Machine-learning estimates, not calculations

crystal, space group, system, functional, remark, result
HfSiO4, I41/amd, N on O's site next to Ta on Si's site, ML-HSE06, shallow levels aren't counted, donor level (+/0) above Ev 1.88 eV
alpha-gallium nitride, -, C–C complex (C_Ga–C_i), surrogate HSE06, -, "binding energy (neutral pair from neutral constituents, isolated defects minus complex) 3.64 eV"
baddeleyite-type hafnium oxide, -, Lu–vacancy complex (Lu_Hf–v_Hf), ML-HSE06, -, "binding energy (Lu_Hf′ + v_Hf× ⇌ (Lu_Hf–v_Hf)′, isolated defects minus complex) 0.25 eV"
4H-SiC, P63mc, Cl on C's site next to N on C's site, surrogate HSE06, -, "binding energy (neutral pair from neutral constituents, isolated defects minus complex) 1.12 eV"
alpha-Al2O3, R-3c, Ag on Al's site next to B on Al's site, surrogate HSE06, shallow levels aren't counted, transition level (2−/4−) above Ev 8 eV
cubic gallium arsenide, -, Ba–Ga complex (Ba_Ga–Ga_As), ML-estimated HSE06, -, "binding energy (Ba_Ga× + Ga_As× ⇌ (Ba_Ga–Ga_As)×, isolated defects minus complex) 1 eV"
ordered ferroelectric Hf0.5Zr0.5O2, -, "Re hopping between interstitial positions, neutral", ML-r2SCAN, -, migration barrier 1.95 eV
alpha-quartz GeO2, P3121, C on O's site next to Zn on Ge's site, ML-predicted HSE06, -, "binding energy (C_O•• + Zn_Ge′ ⇌ (C_O–Zn_Ge)•, isolated defects minus complex) 4.89 eV"
α-quartz silica, "P3221, No. 154", N–Sr complex (N_O–Sr_Si), estimated HSE06, shallow levels aren't counted, double donor level (2+/+) above Ev 1.37 eV
wurtzite aluminum nitride, -, Li–Se complex (Li_Al–Se_N), estimated HSE06, -, "binding energy (Li_Al× + Se_N• ⇌ (Li_Al–Se_N)•, isolated defects minus complex) 2.27 eV"
monoclinic zirconia, "P21/c, No. 14", Ag–N complex (Ag_Zr–N_O), ML-estimated HSE06, shallow levels aren't counted, double acceptor level (−/2−) above Ev 2.62 eV
diamond cubic Si, Fd-3m, "Ge on Si's site next to interstitial vanadium (V, which isn't a vacancy)", surrogate HSE06, shallow levels aren't counted, double donor level (2+/+) above Ev 0.38 eV